Machine-learned estimates follow: all values approximate what the named method would give, and none is a calculation or measurement. Some random noise has been added.

The predicted binding energy (positive if they attract) (between neutral defects) for Ba on Ga's site next to interstitial Co in β-Ga2O3 (C2/m), using surrogate hybrid DFT (HSE06), is about 4.4 eV.
The surrogate hybrid DFT (HSE06) result for the binding energy (positive if they attract) (between neutral defects) of aluminum at an interstitial site complexed with tantalum at an interstitial site in diamond-cubic Ge is 1.5 eV.
The surrogate DFT (r2SCAN) result for the minimum segregation energy (interface minus semiconductor interior, at the most favourable site) of the CaGe/Si (110) heterointerface hosting the B-on-Si substitution (remark: an idealized interface) is -0.5 eV.
In surrogate r²SCAN+rVV10, the relaxed film-substrate work of separation associated with rock salt-type HfC (001) coated with Ta (110), with a sheet density of 1.1e15 H atoms per cm² at the boundary (remark: this method has passed no lab check, and failed one on pairs that react) is 2.3 J m⁻².
If you need the work of separation for Rh (111) bonded to O-terminated delafossite-type PdCoO2 (0001) with N at 0.57 monolayer coverage in between (remark: not checked against measurements), surrogate DFT (r2SCAN) gives about 1.7 J m⁻².
The surrogate hybrid DFT (HSE06) functional places the binding energy (positive if they attract) (between neutral defects) for the Ga_Y–Co_i pair in C-type yttrium oxide at 2.0 eV.
The predicted work of adhesion (energy per area to part the interface into relaxed surfaces, leaving the impurity where the energy is lower) for the Co (0001)-on-rock salt-type TiC (110) interface carrying an amount of Cl equivalent to 0.45 ML (remark: this method has passed no lab check, and failed one on pairs that react), using surrogate r²SCAN+rVV10, is about 0.80 J m⁻².
